Machine-learning estimates, not calculations

Compound & Method & Remark & Work of separation [J/m²] \\
\hline
cubic Au (100) on top of rhombohedral MoB$_2$ (10$\bar{1}$1) & ML-predicted r2SCAN+rVV10 & - & 3.18 \\
P63/mmc MoTe2(0001) on I-42d MgGeAs2(001) & ML-predicted r2SCAN+rVV10 & - & 0.24 \\
orthorhombic CoAsS (010) on top of tetragonal InGaP$_2$ (112) [zincblende (110)] & ML-predicted r2SCAN+rVV10 & - & 0.96 \\
cubic LiI (110) on top of cubic SnF$_3$ (110) & ML-predicted r2SCAN+rVV10 & - & 0.34 \\
P213 CoSi(100) on P-3m1 Ni2In3(01-11) & ML-predicted r2SCAN+rVV10 & - & 2.37 \\
trigonal Ba$_5$Nb$_4$O$_{15}$ (0001) on top of rhombohedral CaPtF$_6$ (01$\bar{1}$2) & ML-predicted r2SCAN+rVV10 & - & 0.55 \\
C2/m NbTe2(20-1) on P21/c MoO2(10-1) & ML-predicted r2SCAN+rVV10 & - & 0.36 \\
R-3m Sb(0001) on P-3m1 BaMg2Bi2(0001) & ML-predicted r2SCAN+rVV10 & this method failed a lab check: work of separation & 0.39 \\
tetragonal Bi$_2$MgO$_6$ (110) on top of monoclinic Cu$_2$SiSe$_3$ (010) & ML-predicted r2SCAN+rVV10 & - & 1.65 \\
Ni(001) on RhSi(001) (FeSi structure) & ML-predicted r2SCAN+rVV10 & this method has passed no lab check, and failed one on pairs that react & 3.79 \\
cubic TaN (100) on top of cubic SrTe (100) & ML-predicted r2SCAN+rVV10 & this method failed a lab check: work of separation & 0.75 \\
rhombohedral KLuS$_2$ (0001) on top of monoclinic La$_2$SiO$_5$ (100) & ML-predicted r2SCAN+rVV10 & - & 0.49 \\
cubic Co$_2$MnAl (100) on top of tetragonal AlInAs$_2$ (100) [zincblende (110)] & ML-predicted r2SCAN+rVV10 & this method failed a lab check: work of separation & 2.42 \\
monoclinic TaS$_3$ (10$\bar{1}$) on top of orthorhombic Ti$_2$Se (100) & ML-predicted r2SCAN+rVV10 & - & 3.46 \\
cubic Ca (100) on top of tetragonal Sr$_2$TiO$_4$ (110) & ML-predicted r2SCAN+rVV10 & this method failed a lab check: work of separation & 1.15 \\
cubic LaS (100) on top of hexagonal MgB$_2$ (10$\bar{1}$1) & ML-predicted r2SCAN+rVV10 & - & 1.29 \\
Ir (111) on top of Y-terminated aluminium diboride-structured YB$_2$ (11$\bar{2}$1) & ML-predicted r2SCAN+rVV10 & this method has passed no lab check, and failed one on pairs that react & 3.48 \\
Fm-3m Pt(111) on Pm-3m YZn(110) & ML-predicted r2SCAN+rVV10 & - & 4.74 \\
hexagonal Ho (0001) on top of hexagonal CaIn$_2$P$_2$ (0001) & ML-predicted r2SCAN+rVV10 & this method failed a lab check: work of separation & 2.41 \\
cubic Co (100) on top of cubic YNi$_2$ (111) & ML-predicted r2SCAN+rVV10 & - & 3.37 \\
hexagonal MnSb (10$\bar{1}$1) on top of cubic KH (100) & ML-predicted r2SCAN+rVV10 & this method failed a lab check: work of separation & 0.67 \\
cubic RhSi (100) on top of orthorhombic SrSi$_6$N$_8$ (100) & ML-predicted r2SCAN+rVV10 & this method failed a lab check: work of separation & 2.62 \\
cubic NaH (100) on top of trigonal Li$_2$ZrF$_6$ (10$\bar{1}$0) & ML-predicted r2SCAN+rVV10 & - & 0.42 \\
Na (110) on top of B-terminated aluminium diboride-structured TaB$_2$ (0001) & ML-predicted r2SCAN+rVV10 & this method has passed no lab check, and failed one on pairs that react & 1.82 \\
cubic PdSb$_2$ (100) on top of cubic TbNiSb (100) & ML-predicted r2SCAN+rVV10 & this method failed a lab check: work of separation & 1.81 \\
cubic TiC (100) on top of orthorhombic TiSi (001) & ML-predicted r2SCAN+rVV10 & - & 2.34 \\
orthorhombic VB (010) on top of tetragonal SnO$_2$ (101) & ML-predicted r2SCAN+rVV10 & this method failed a lab check: work of separation & 3.75 \\
R-3m Sr3P2O8(01-12) on Fm-3m NdN(100) & ML-predicted r2SCAN+rVV10 & - & 0.86 \\
orthorhombic Cr$_3$C$_2$ (001) on top of cubic VRh$_3$ (100) & ML-predicted r2SCAN+rVV10 & - & 5.84 \\
tetragonal Ta$_2$B (001) on top of hexagonal WN (10$\bar{1}$0) & ML-predicted r2SCAN+rVV10 & - & 4.2 \\
cubic LaMg (100) on top of cubic Cu (110) & ML-predicted r2SCAN+rVV10 & - & 2.55 \\
cubic La (111) on top of orthorhombic PbO (100) & ML-predicted r2SCAN+rVV10 & this method failed a lab check: work of separation & 0.75 \\